{"formula": "CeSiO4", "sg": "I4_1/amd", "xc": "ML-r2SCAN meta-GGA", "mean linear CTE at room temperature [ppm/°C]": 3.7}
{"formula": "YAs/GaN(10-10) Schottky contact", "xc": "ML-r2SCAN with HSE06 band edges", "remark": "this method failed a lab check", "n-SBH [eV]": 1.06}
{"formula": "hafnium vanadium oxide HfVO3", "sg": "R-3", "xc": "ML-HSE06 hybrid DFT", "remark": "without LO-TO splitting", "ω_max(Γ) [1/cm]": 663}
{"formula": "Fe3Co4Si", "sg": "P4/mmm", "xc": "ML-r2SCAN meta-GGA", "E_form [eV/atom]": -0.31}
{"formula": "Mg6In3Ag3PbSe13", "sg": "C2/c", "case": "(001) surface", "xc": "ML-r2SCAN meta-GGA", "VBM depth below vacuum [eV]": 5.28}
{"formula": "C15b Laves phase MgCu4Sn", "case": "magnesium–tin anti-site defect pair, charge: 0", "xc": "ML-r2SCAN meta-GGA", "site-exchange energy for two neighboring atoms [eV]": 0.80}
{"formula": "Al0.5Ga0.5As/Si0.1875Ge0.75Sn0.0625 interface, pseudomorphic on Ge(110)", "xc": "ML-HSE06 with spin–orbit coupling", "remark": "this method failed a lab check", "CBM of Si0.1875Ge0.75Sn0.0625 relative to Al0.5Ga0.5As [eV]": -0.35}
{"formula": "Ag-Pt compound AgPt2", "sg": "Immm", "case": "(101) surface plane", "xc": "ML-r2SCAN meta-GGA", "DFT-r2SCAN CO adsorption energy [eV]": -2.03}
{"formula": "SrMoO4", "sg": "P21/c", "case": "O vacancy", "xc": "ML-DD-RSH-CAM", "remark": "further charges may be stable", "(+/0) CTL above the VBM [eV]": 5.55}
{"formula": "LiMgCdAlTe4", "sg": "I-4", "xc": "ML-HSE06 hybrid DFT", "estimated Eg [eV]": 2.84}
{"formula": "zinc beryllium selenide Zn3BeSe4", "sg": "P-43m", "case": "titanium at the zinc position (Ti_Zn)", "xc": "an ML model of the study of a defect (r2SCAN, against HSE06's band edges)", "remark": "further charges may be stable", "ΔEf of the defect at midgap under optimal growth conditions for its formation [eV]": 1.29}
{"formula": "rhenium arsenide Re3As7", "sg": "Im-3m", "xc": "ML-r2SCAN meta-GGA", "estimated Eg [eV]": 0.00}